Machine-learning estimates, not calculations

α-Ge, calcium on a lattice site complexed with carbon at an interstitial site (Ca_Ge–C_i) | ML-DFT-HSE06 (remark: shallow levels aren't counted) | donor ionization energy (1+/0): 0.67 eV
wurtzite AlN (P63mc), nitrogen on the aluminum site complexed with a tungsten-for-aluminum substitution (N_Al–W_Al) | ML-DFT-HSE06 (remark: shallow levels aren't counted) | (4+/3+) transition level below the conduction band: 5.38 eV
zinc blende GaSb, silver-for-gallium substitution complexed with fluorine at an interstitial site (Ag_Ga–F_i) | ML-DFT-HSE06 (remark: shallow levels aren't counted) | (1−/2−) double acceptor level below the conduction band: 0.27 eV
beta-Ga2O3 (C2/m), potassium-for-gallium substitution complexed with a tin-for-gallium substitution (K_Ga–Sn_Ga) | ML-estimated DFT-HSE06 (remark: shallow levels aren't counted) | donor ionization energy (1+/0): 3.05 eV
rhombohedral perovskite LaAlO3, bromine-for-oxygen substitution complexed with a gallium-for-aluminum substitution (Br_O–Ga_Al) | estimated DFT-HSE06 (remark: shallow levels aren't counted) | (3+/1+) transition level below the conduction band: 4.94 eV